## ScAcSi (space group I4/mmm), neutral Si vacancy (VSi), silicon chemical potential at its upper limit
ML-r2SCAN meta-GGA results
change in net magnetisation: 1.19 μB

## Pd2As/diamond (110) interface
ML-r2SCAN with HSE06 band edges results
remark: this method failed a lab check
p-type Schottky barrier: 1.24 eV

## Li8TaV7O24 (space group R3)
ML-r2SCAN meta-GGA results
K/μ: 1.86

## SnAgIrSr (space group P4/nmm)
ML-r2SCAN meta-GGA results
density of states at the Fermi level: 0.490 per eV per atom

## Rh2Tb2C3 (space group C2/m)
ML-r2SCAN meta-GGA results
figure of merit ρ0λ: 20.5 ×10⁻¹⁶ Ω m²

## RuFeTiSi (space group F-43m), C-on-Si substitution (CSi), in the growth limit that most favours this defect
ML-r2SCAN with HSE06 band edges results
remark: further charges may be stable
formation energy E_f of the defect with charge 0 for a Fermi level at the top of the valence band: 5.07 eV

## RaP3 (space group C2/m)
ML-r2SCAN meta-GGA results
r²SCAN bandgap excluding SOC: 0.75 eV

## Cu4MgO3 (space group Pmm2)
ML-r2SCAN meta-GGA results
Young's modulus (Y): 65 GPa

## AlPdNiHf (space group P-3m1)
ML-r2SCAN meta-GGA results
density of states at the Fermi energy: 0.541 per eV per atom

## Cr2Ag5F12 (space group C2/m)
ML-r2SCAN+U results
predicted V(dE_g/dV): 0.54 eV

## Ru8Bi7CuAlLa14 (space group P4/mmm)
ML-r2SCAN meta-GGA results
V/N: 27.2 Å^3/atom

## Y2Cr2Ge3 (space group C2/m)
ML-r2SCAN meta-GGA results
Poisson ratio (ν): 0.220

## Cs2K2TeI2 (space group I4/mmm)
ML-r2SCAN+rVV10 results
splitting between the lowest and second-lowest conduction bands: 0.52 eV

## Zn3Y2 (space group Fdd2)
ML-r2SCAN meta-GGA results
(ρλ)_max (worst transport axis): 27.8 ×10⁻¹⁶ Ω m²

## Ti4SrO9 (space group P321), temperature: 300 K
ML-r2SCAN meta-GGA results
median lifetime of heat-carrying phonons: 1.45 ps

## RhCuSrF6 (space group P4_2nm)
ML-r2SCAN meta-GGA results
predicted V(dE_g/dV): -0.58 eV